Output of a DFT surrogate for materials that may not exist (not calculations).

crystal; method; remark; barrier height ΦBn [eV]
Pt(111)/1L-MoS2; ML-r²SCAN+rVV10 with HSE06 band edges; this method failed a lab check; 0.9
Co(0001)/1L-WSSe (Se side down); ML-r²SCAN+rVV10 with HSE06 band edges; this method failed a lab check; 0.9
Bi(01-12)/1L-GaS; ML-r²SCAN+rVV10 with HSE06 band edges; this method failed a lab check; 0.6
Cr(110)/1L-PtTe2; ML-r²SCAN+rVV10 with HSE06 band edges; this method failed a lab check; 1.0